# Learned estimates of DFT results for possibly hypothetical materials (not simulated directly)

Calculations on orthorhombic NiGeO$_{4}$ in No. 65 with ML-r2SCAN yield an energy of formation of -1.3 eV/atom. With ML-r2SCAN+rVV10, we obtain for the (100) tetragonal Ir$_{2}$TiSn surface in No. 139 a work function of 4.5 eV. With ML-r2SCAN, we obtain for the dilute limit of P doping in W a heat of solution from its element of 1.4 eV. With ML-r2SCAN, we obtain for tetragonal PdCu$_{6}$Ag in No. 123 a bulk modulus of 156 GPa.